Machine-learning estimates, not calculations

Compound & Theory & Remark & Ideal work of separation [J/m^2] \\
\hline
SrF₂(110) (Fm3̄m) on PtP₂(110) (Pa3̄) & estimated r2SCAN+rVV10 & - & 0.53 \\
ScPt₃(100) (Pm3̄m) on CuAl₂(101) (I4/mcm) & estimated r2SCAN+rVV10 & - & 4.37 \\
Ti(0001) (P6₃/mmc) on PaAs(100) (Fm3̄m) & estimated r2SCAN+rVV10 & - & 3.1 \\
Rh(110) (Fm3̄m) on SrBi₂Ta₂O₉(100) (Cmc2₁) & estimated r2SCAN+rVV10 & this method failed a lab check: work of separation & 1.92 \\
BiInO₃(100) (Pna2₁) on RbHoO₂(101̄1) (R3̄m) & estimated r2SCAN+rVV10 & - & 1.06 \\
V₃Sn(111) (Pm3̄n) on MgAl₂C₂(0001) (P3̄m1) & estimated r2SCAN+rVV10 & this method failed a lab check: work of separation & 2.91 \\
V₆C₅(0001) (P3₁12) on Ti₃InN(111) (Pm3̄m) & estimated r2SCAN+rVV10 & - & 5.45 \\
RuSi(100) (P2₁3) on CaBr₂(010) (Pnnm) & estimated r2SCAN+rVV10 & - & 0.6 \\
I41md NbAs(001) on P63/mmc PtSn(10-10) & estimated r2SCAN+rVV10 & - & 3.08 \\
MgB₂(101̄0) (P6/mmm) on NbB₂(101̄1) (P6/mmm) & estimated r2SCAN+rVV10 & - & 3.3 \\
MnIr(110) (P4/mmm) on Rb₂PtCl₆(110) (Fm3̄m) & estimated r2SCAN+rVV10 & this method failed a lab check: work of separation & 1.35 \\
Hf₅Ge₃(101̄1) (P6₃/mcm) on Ag(110) (Fm3̄m) & estimated r2SCAN+rVV10 & - & 2.53 \\
Ta(110) on top of V-ended cubic perovskite-structured SrVO₃(001) & estimated r2SCAN+rVV10 & this method has passed no lab check, and failed one on pairs that react & 3.65 \\
IrO₂(110) (P4₂/mnm) on ScPt(110) (Pm3̄m) & estimated r2SCAN+rVV10 & - & 4.12 \\
Mo₃B₂(110) (P4/mbm) on Nb₃Te(110) (Pm3̄n) & estimated r2SCAN+rVV10 & - & 6.26 \\
SrPd₂(100) (Fd3̄m) on SrSb₂O₆(101̄2) (P3̄1m) & estimated r2SCAN+rVV10 & this method failed a lab check: work of separation & 2.56 \\